compound & method & electron barrier [eV] \\
\hline
Pt3Sn (111)/Al-terminated γ-LiAlO2-structured LiAlO2 (101) stack & ML-r2SCAN+rVV10 with HSE06 band edges & 3.66 \\